Estimates from a network trained on simulations for materials that may not exist:

| Formula | Space group | Functional | Result |
|---|---|---|---|
| tetragonal HfAgGe | I4/mmm, tetragonal | ML-r2SCAN meta-GGA | plasma frequency 4.1 eV |
| (012)-oriented monoclinic Sn3Si15Te19 surface | P21/m, monoclinic | an ML model of the study of adsorption in HSE06+D4 (starting from r2SCAN+rVV10's structures) | adsorption energy of O by HSE06+D4 -0.9 eV |